Compound	Space group	Theory	⟨ωph⟩ [cm⁻¹]
orthorhombic LiInO2	Pnma, #62	ML-r2SCAN meta-GGA	348